Machine-learning estimates, not calculations

With surrogate HSE06, we obtain for the F interstitial and the Si_Hf substitutional defect on neighbouring sites in HfO2 (space group Pca21) an energy lowering upon pairing, Si_Hf(0) + F_i(0) → Si_Hf–F_i(0) of 0.88 eV.